## orthorhombic Pb3TiO5 in Pmm2, #25
ML-r2SCAN results
electronic permittivity by r2SCAN: 5.68

## orthorhombic BaLaCuSi3 in Fmmm, #69
ML-r2SCAN results
formation energy: -0.62 eV per atom

## cubic Ti2Al4VPd2Rh3 in F-43m, #216
ML-r2SCAN results
formation energy: -0.85 eV per atom

## zirconia with a NiRe overlayer
ML-r2SCAN results
remark: a learned potential made the glass
unrelaxed work of separation: 2.26 J/m²

## orthorhombic Cs3ScSb2 in Ibam, #72
ML-r²SCAN+rVV10 results
shear modulus: 6.2 GPa

## amorphous S oxynitride with 35% N
ML-r2SCAN results
remark: a learned potential made the glass
formation energy: -1.41 eV/atom

## Al0.0625Ga0.9375As0.3125P0.6875/Ga0.25Al0.75P heterostructure, strained to GaAs (001)
ML-HSE06 with spin–orbit coupling results
remark: this method failed a lab check
electron barrier from the first layer into the second: -0.37 eV

## tetragonal CaCo2Si2 in I4/mmm, #139
ML-r2SCAN results
mean linear thermal expansion at 300 K: 9.7 ppm/K

## In0.0625Al0.625Ga0.3125N/Mg0.25Zn0.75O on GaN(10−10)
ML-HSE06 with spin–orbit coupling results
remark: this method failed a lab check
electron barrier from the first layer into the second: -0.50 eV

## triclinic KTa2V2O9 in P1, #1
ML-r²SCAN+U results
bulk modulus: 104 GPa

## orthorhombic Sb in Cmce, #64, Co in dilute solid solution
ML-r²SCAN+rVV10 results
heat of solution from its element: 1.38 eV

## orthorhombic Li6Cu7 in Immm, #71
ML-r2SCAN results
plasma frequency: 5.97 eV

## monoclinic Fr5SiBiAs2 in P2_1/m, #11
ML-r2SCAN results
predicted band gap: 0.43 eV

## monoclinic C13H14Te2I in C2/c, #15
ML-r²SCAN+rVV10 results
mean electron effective mass: 2.27 electron masses

## In0.1875Ga0.8125As0.25Sb0.75/In0.3125Al0.6875As on GaAs(001)
ML-HSE06 with spin–orbit coupling results
remark: this method failed a lab check
electron barrier from the first layer into the second: 0.16 eV

## monoclinic La3Mg10Ti2In5O30 in C2/c, #15
ML-HSE06 with spin-orbit coupling where it matters, over all directions results
mean electron effective mass: 5.9 electron masses

## monoclinic MgBe2S3 in Cc, #9, Ni_{Mg} center, Δμ at the growth limit of lowest defect ΔHf
ML-r²SCAN with HSE06 band edges results
remark: further charges may be stable
formation energy with Fermi level in mid gap: 0.21 eV

## tetragonal PbLu2S2 (110) surface in P4/mmm, #123
ML-r2SCAN results
surface energy: 0.57 J/m²

## monoclinic Ir5Ge (131) surface in C2/m, #12
ML-r2SCAN results
surface energy: 1.89 J/m²

## tetragonal Sn in I4_1/amd, #141, Pd in dilute solid solution
ML-r2SCAN results
heat of solution from its element: -0.49 eV

## Sr2Ag2BeO2Se2 in I4/mmm, (001) surface, from the bulk band edges
ML-HSE06 results
ionization potential: 5.62 eV

## tetragonal W2Fe3RuBe2 in P4_2/mcm, #132
ML-r2SCAN results
resistivity at 300 K: 25.4 μΩ cm

## triclinic Li4ZrSnSe6 in P1, #1
ML-r2SCAN results
static dielectric constant: 19.7

## amorphous SiO2/HfO2 with an oxide layer of 75% P and 25% Ce
ML-r2SCAN results
remark: a learned potential made the glass; this method failed a lab check; the HfO2 is largely crystalline
threshold shift: -0.635 V

## BaCu2Si in P63/mmc
ML-r2SCAN results
plasma frequency: 4.45 eV

## anti-bixbyite Mg3P2 (110) surface
ML-r2SCAN results
surface energy: 0.85 J/m²

## a-Si-Al-Sr-O (cation ratio Si:Al:Sr = 60:29:11)
an ML model of a learned potential results
density: 2.60 g/cm³

## triclinic Ta2O5(CO2) in P-1, #2
ML-r2SCAN results
electronic permittivity by r2SCAN: 4.18

## GaSb0.5As0.5/Al0.9375In0.0625As heterostructure, strained to Al0.4375Ga0.5625As0.25Sb0.75 (001)
ML-HSE06 with spin–orbit coupling results
remark: this method failed a lab check
electron barrier from the first layer into the second: 0.28 eV

## molybdenum(111)/indium antimonide (110) interface
ML-r²SCAN+rVV10 results
remark: this method failed a lab check
work of separation: 2.57 J/m²

## tetragonal YTi2Si2Sb in P4/mmm, #123
ML-r2SCAN results
bulk modulus: 101 GPa

## tetragonal Hf4Zr2AlN4 (100) surface in P4, #75
ML-r2SCAN results
surface energy: 2.02 J/m²